{"formula": "Ag2Zn2Ru3", "sg": "F222", "xc": "ML-r2SCAN+rVV10", "E_coh [eV atom⁻¹]": 4.1}
{"formula": "Mg-Ag-Cu compound MgAg3Cu", "sg": "#15", "xc": "ML-DFT-r2SCAN", "E_coh [eV atom⁻¹]": 2.9}
{"formula": "La6Au2N (lanthanum gold nitride)", "sg": "#14", "xc": "ML-DFT-r2SCAN", "E_coh [eV atom⁻¹]": 4.7}
{"formula": "Ca2FIn3", "sg": "#65", "xc": "ML-DFT-r2SCAN", "E_coh [eV atom⁻¹]": 3.3}
{"formula": "ZrVCo2Se4S4", "sg": "C2/m", "xc": "ML-r2SCAN+rVV10", "E_coh [eV atom⁻¹]": 4.5}
{"formula": "FeN4Rh", "sg": "#15", "xc": "ML-DFT-r2SCAN", "E_coh [eV atom⁻¹]": 4.6}
{"formula": "C10H7BrN4O7", "sg": "#2", "xc": "ML-r2SCAN+rVV10", "E_coh [eV atom⁻¹]": 4.8}
{"formula": "CsRb2KI4 (cesium rubidium potassium iodide)", "sg": "#10", "xc": "ML-DFT-r2SCAN", "E_coh [eV atom⁻¹]": 2.7}
{"formula": "Li5Ca2Zn12", "sg": "P-3m1", "xc": "ML-DFT-r2SCAN", "E_coh [eV atom⁻¹]": 1.8}
{"formula": "LiTlHgO2", "sg": "C2/m", "xc": "ML-r2SCAN+rVV10", "E_coh [eV atom⁻¹]": 3.1}
{"formula": "ordered Hf0.5Zr0.5As", "sg": "#186", "xc": "ML-DFT-r2SCAN", "E_coh [eV atom⁻¹]": 5.7}
{"formula": "Li-Zr-Au compound Li2ZrAu", "sg": "#216", "xc": "ML-DFT-r2SCAN", "E_coh [eV atom⁻¹]": 3.3}
{"formula": "CsTa6O8", "sg": "P-3", "xc": "ML-r2SCAN+rVV10", "E_coh [eV atom⁻¹]": 7.3}
{"formula": "Ba3V4HgPd2O16", "sg": "P-1", "xc": "ML-r2SCAN+rVV10", "E_coh [eV atom⁻¹]": 5.5}
{"formula": "Ba5P3 (barium phosphide)", "sg": "#193", "xc": "ML-r2SCAN+rVV10", "E_coh [eV atom⁻¹]": 3.9}
{"formula": "Zr-Ni-In compound Zr4Ni2In5", "sg": "#10", "xc": "ML-DFT-r2SCAN", "E_coh [eV atom⁻¹]": 4.5}